Rough figures, taken from calculations and perturbed at random.

Approximate HSE | N on O's site next to Ti on Hf's site in HfO2 (Pca21) | metastable (+1/+2) thermodynamic transition level above the valence band edge | 1.80 eV
Result for an Y dopant on an Al site neighboring a F dopant on an O site in alpha-aluminum(III) oxide (R-3c, No. 167) (remark: some electrons of F_O–Y_Al(-2) may be the host's own), approximate PBE0 level, (-2/-1) thermodynamic transition level above the valence band edge: about 8.2 eV.
Note on a F interstitial defect neighboring a Nb dopant on a Hf site in monoclinic hafnium(IV) oxide (remark: Nb_Hf–F_i can rearrange into a lower defect; F_i can rearrange into a lower defect): binding energy E_b for (Nb_Hf–F_i)[0] formed from Nb_Hf[+1] + F_i[-1] (isolated defects minus complex) with approximate PBE0 is 0.52 eV.
Evaluating the band offset VBM(first layer) − VBM(second layer) for the InGaN (In content 25%)–InAlN (In content 25%) heterointerface, coherently strained to (0001)-oriented In0.3125Ga0.6875N (remark: this method failed a lab check: barrier for holes) with approximate HSE06+SOC gives 0.31 eV.
For a system consisting of In migration by the vacancy mechanism in Ru (P63/mmc, hcp, on Ru's site, paired with a vacancy of Ru), the approximate r²SCAN activation energy of the diffusion coefficient is about 5.10 eV.
